# ML estimates for possibly hypothetical materials (not calculations)

Formula & Space group & Case & Theory & Remark & Result \\
\hline
K5IO6 & C2/m & - & ML-HSE06 hybrid DFT & - & predicted band gap E$_g$ 3.6 eV \\
CdS2 & Pa-3 & Br on S's site & ML-HSE06 hybrid DFT & further charges may be stable & (0/−) charge transition level above the VBM 0.6 eV \\
Zn(0001) coating on LiCl(001) & - & - & ML-r²SCAN+rVV10 with HSE06 band edges & - & electron injection barrier 3.9 eV \\
Cu$_3$NbSe$_2$S$_2$ & P2$_1$3 & - & ML-r2SCAN meta-GGA & without LO-TO splitting & top zone-centre optical mode 426 cm^-1 \\